Surrogate-model predictions for materials that may not exist (not first-principles results):

monoclinic TiCdCr2O6 [Cm] by ML-r2SCAN shifted to the HSE06 gap => η_max of an ideal 0.5 μm thick solar cell (direct transitions only) 0.5 %
monoclinic Pb3O3H2Cl2 [C2/m] by ML-r2SCAN shifted to the HSE06 gap with spin–orbit coupling => η_max of an ideal 0.5 μm thick solar cell (direct transitions only) 1.0 %
orthorhombic PbRa3F10 [Cmcm] by ML-r2SCAN shifted to the HSE06 gap => η_max of an ideal 0.5 μm thick solar cell (direct transitions only) 0.0 %
Pt2Ho2O7 pyrochlore by ML-r2SCAN shifted to the HSE06 gap => η_max of an ideal 0.5 μm thick solar cell (direct transitions only) 0.6 %
hexagonal Cr3Mn5O12Br [P63] by ML-r2SCAN+U shifted to the HSE06 gap => η_max of an ideal 0.5 μm thick solar cell (direct transitions only) 10.2 %
hexagonal Rb2PoO3 [P63/m] by ML-r2SCAN+rVV10 shifted to the HSE06 gap => η_max of an ideal 0.5 μm thick solar cell (direct transitions only) 0.0 %
FeTi(AsO4)2 [P21/m] by ML-r2SCAN+U shifted to the HSE06 gap => η_max of an ideal 0.5 μm thick solar cell (direct transitions only) 10.7 %
triclinic FeH10Ta4O16 [P-1] by ML-r2SCAN+U+rVV10 shifted to the HSE06 gap => η_max of an ideal 0.5 μm thick solar cell (direct transitions only) 1.6 %
rhombohedral Na3PO3Se [R3c] by ML-r2SCAN shifted to the HSE06 gap => η_max of an ideal 0.5 μm thick solar cell (direct transitions only) 0.0 %
Ga3O4 [R3m] by ML-r2SCAN shifted to the HSE06 gap => η_max of an ideal 0.5 μm thick solar cell (direct transitions only) 0.9 %
triclinic Sr3Ge2O7 [P-1] by ML-r2SCAN+rVV10 shifted to the HSE06 gap => η_max of an ideal 0.5 μm thick solar cell (direct transitions only) 0.0 %
triclinic C26H26S2 [P-1] by ML-r2SCAN+rVV10 shifted to the HSE06 gap => η_max of an ideal 0.5 μm thick solar cell (direct transitions only) 6.2 %
trigonal Ba4Rb2O5 [P-3m1] by ML-r2SCAN shifted to the HSE06 gap => η_max of an ideal 0.5 μm thick solar cell (direct transitions only) 0.6 %
monoclinic KPAs2O8 [C2/m] by ML-r2SCAN shifted to the HSE06 gap => η_max of an ideal 0.5 μm thick solar cell (direct transitions only) 0.1 %
cubic NpZnBa2O6 [Fm-3m] by ML-r2SCAN shifted to the HSE06 gap => η_max of an ideal 0.5 μm thick solar cell (direct transitions only) 0.0 %
monoclinic YNd2Rb3S6 [C2/c] by ML-r2SCAN+rVV10 shifted to the HSE06 gap => η_max of an ideal 0.5 μm thick solar cell (direct transitions only) 0.7 %
tetragonal ScSr2O3Cl [P4/nmm] by ML-r2SCAN shifted to the HSE06 gap with spin–orbit coupling => η_max of an ideal 0.5 μm thick solar cell (direct transitions only) 0.0 %
orthorhombic Bi3SbS6 [Cmc21] by ML-r2SCAN shifted to the HSE06 gap with spin–orbit coupling => η_max of an ideal 0.5 μm thick solar cell (direct transitions only) 27.7 %
orthorhombic CuLiSr2Cl4 [Fddd] by ML-r2SCAN+rVV10 shifted to the HSE06 gap => η_max of an ideal 0.5 μm thick solar cell (direct transitions only) 0.2 %
Ta3Al7O12 [P-1] by ML-r2SCAN shifted to the HSE06 gap with spin–orbit coupling => η_max of an ideal 0.5 μm thick solar cell (direct transitions only) 16.9 %
LiFe(NO3)(PO4) [P-1] by ML-r2SCAN+U shifted to the HSE06 gap => η_max of an ideal 0.5 μm thick solar cell (direct transitions only) 0.0 %
monoclinic MgBS3H [P21/c] by ML-r2SCAN shifted to the HSE06 gap => η_max of an ideal 0.5 μm thick solar cell (direct transitions only) 0.0 %
rhombohedral BiRbSe2 [R-3m] by ML-r2SCAN shifted to the HSE06 gap with spin–orbit coupling => η_max of an ideal 0.5 μm thick solar cell (direct transitions only) 22.3 %
tetragonal Cu2Ca3O4Cl2 [I4/mmm] by ML-r2SCAN+rVV10 shifted to the HSE06 gap => η_max of an ideal 0.5 μm thick solar cell (direct transitions only) 0.9 %